Estimated by a model fitted to DFT

Compound, Symmetry, Case, Method, Result
cubic C (carbon), Fd-3m, interstitial vanadium atom paired with a substitutional N impurity, ML-predicted HSE06, binding energy (isolated defects minus complex) for (N_C–vanadium_i)⁻¹ from N_C⁻¹ + vanadium_i⁰ 3.45 eV
β-Ga2O3, -, Mo on Ga's site next to S on O's site, surrogate HSE06, binding energy (positive if they attract) (Mo_Ga(+3) + S_O(+2) → Mo_Ga–S_O(+5)) -1.44 eV
wurtzite GaN, -, extra Fe atom between lattice sites as a nearest neighbour of an extra Li atom between lattice sites, ML-estimated HSE06, association energy for Fe_i(+2) + Li_i(+1) → Fe_i–Li_i(+3) -0.67 eV
CuAu-type InGaAs2, -, "nearest-neighbor pair of a missing Ga atom and Ta replacing a Ga atom, an ordered alloy", ML-predicted HSE06, Fermi-level-dependent binding energy at mid-gap 1.31 eV
"SiGe, ordered as zinc blende (the real alloy is random)", -, single Ga atom replacing Ge as a nearest neighbour of a single C interstitial, estimated HSE06, Fermi-level-dependent binding energy at the conduction band's bottom 0.09 eV
zinc-blende GaP, -, first-neighbour pair formed by a single Ti atom replacing Ga and N at an interstitial site, ML-HSE06, binding energy for Ti_Ga(0) + N_i(-1) → Ti_Ga–N_i(-1) 0.63 eV
alpha-Ge, -, nearest-neighbor pair of Sn in place of one Ge atom and Au on the Ge site, estimated HSE06, binding energy of the pair in charge state 0 0.18 eV
quartz (SiO2), P3221, Ga_O-Lu_Si complex, ML-HSE06, binding energy of the complex formed via Ga_O(+3) + Lu_Si(+1) → Ga_O–Lu_Si(+4) 4.56 eV
HfZrO4, Pc, "1NN complex of N at a site normally held by O with one Cr atom in an interstitial position, an ordered alloy", surrogate HSE06, charge-conserving binding energy for N_O(-1) + Cr_i(+3) → N_O–Cr_i(+2) 1.47 eV
bixbyite In2O3, Ia-3, 1NN complex of Ti substituting for In with Ti substituting for In, estimated HSE06, "energy lowering upon pairing, Ti_In(+1) + Ti_In(+1) → Ti_In–Ti_In(+2) -0.25 eV"
hexagonal La2O3, -, vacant La site paired with a Cu atom at an interstitial site, ML-estimated HSE06, binding energy (positive if they attract) (v_La(-1) + Cu_i(+1) → v_La–Cu_i(0)) 2.67 eV
m-HfO2, -, nearest-neighbour configuration of Nb on the Hf sublattice and one Mo atom in place of a host Hf atom, ML-estimated HSE06, equilibrium binding energy at the conduction band's bottom -0.35 eV